Surrogate-model predictions for materials that may not exist (not calculations).

Au (Fm-3m), dilute Y solute / ML-r²SCAN / dissolution energy from the elemental solute: -2.7 eV
Mn4Pt12B (Im-3m) / ML-r²SCAN / modulus of rigidity: 68 GPa
fcc platinum, dilute Hf impurity / ML-r²SCAN / dissolution energy from the elemental solute: -4.5 eV
VGaGeMo2O11 (Cc) / ML-HSE06 / high-frequency dielectric constant ε_∞: 4.8
amorphous As49Ge18Se17Te16 / ML-r2SCAN with HSE06's shift (remark: a learned potential made the glass; this method failed a lab check) / predicted E_Tauc: 0.8 eV
Y4Ni3Ge (Pmm2), neutral yttrium-site vacancy (V_Y), Y-rich conditions / ML-r²SCAN / defect formation enthalpy ΔH_f: 2.9 eV
RhGa on Ga2AsP(001) / ML-r²SCAN / interfacial energy γ: 1.0 J/m²
Hf6Co4Sb5At6Br4 (30-31) surface (P-6m2) / ML-r2SCAN+rVV10 / surface formation energy: 0.3 J/m²
Cr(110) on CoSi2(110) (fluorite structure) / ML-r2SCAN+rVV10 (remark: this method failed a lab check) / interface separation energy: 4.4 J/m²
Si3N4(10-10) [P63/m]/YTaO4(001) [P2/c] junction / ML-r2SCAN+rVV10 with HSE06 band edges / valence-band edge of Si3N4 above that of YTaO4: 2.1 eV
Er2ZrS5 (C2/m), (001) surface / ML-r2SCAN+rVV10 (remark: 4f levels left out) / IP: 5.9 eV
Pd(110)/single-layer PbI2 contact / ML-r2SCAN+rVV10 / unrelaxed work of adhesion: 1.5 J/m²
I-43d Y2C3(110) on C2/m AlWO4(20-1) / ML-r2SCAN+rVV10 with HSE06 band edges (remark: this method failed a lab check) / n-SBH: 0.3 eV
amorphous La75N20Sc5 oxynitride with 50% N / ML-r2SCAN+rVV10 (remark: a learned potential made the glass) / formation energy E_f: -2.5 eV/atom
amorphous Si45Y26Th16B13 oxide / ML-r2SCAN+rVV10 (remark: a learned potential made the glass) / volumetric mass density: 4.2 g/cm3
ordered VSe0.5S1.5 (010) surface (Pm) / ML-r2SCAN+rVV10 / surface formation energy: 0.4 J/m²